formula; symmetry; theory; remark; highest phonon wavenumber at q = 0 (without LO–TO splitting) [cm-1]
BaAl₉CuPt₆; Amm2, orthorhombic; ML-DFT (r2SCAN); without LO-TO splitting; 389
Ca₂HfGeP₄O₁₆; P1̄, triclinic; ML-r2SCAN+rVV10; without LO-TO splitting; 1205
MgZrTeO₆; P3̄1c, trigonal; ML-r2SCAN+U; without LO-TO splitting; 718
Pr₂AlO₃N; I4mm, tetragonal; ML-DFT (r2SCAN); without LO-TO splitting; 708
LaAgSb2O7; I-4m2; ML-DFT (r2SCAN); without LO-TO splitting; 759
CuPdO2; Pmna; ML-DFT (r2SCAN); without LO-TO splitting; 630
Rh3Ag; Cmmm; ML-DFT (r2SCAN); without LO-TO splitting; 239
Ag2BeSiSe4; Pmn21; ML-DFT (r2SCAN); without LO-TO splitting; 516
Ba₆Sr₄Mg₂Ga₂OsTa₂W₃O₃₀; Immm, orthorhombic; ML-r2SCAN+U; without LO-TO splitting; 845
RbSnCl₃; R3m, rhombohedral; ML-r2SCAN+rVV10; without LO-TO splitting; 227
Ca₃Fe₂O₆; I4/mmm, tetragonal; ML-r2SCAN+U; without LO-TO splitting; 707
Cu₃VTe₄; P4̄3m, cubic; ML-r2SCANh; without LO-TO splitting; 297